BeZrO3 in R-3c, (01-18) surface; ML-r2SCAN meta-GGA; surface energy: 1.2 J/m2
Sn₃Te₂ in P6₃/mmc, (21-30) slab; ML-r2SCAN meta-GGA; surface energy: 0.3 J/m2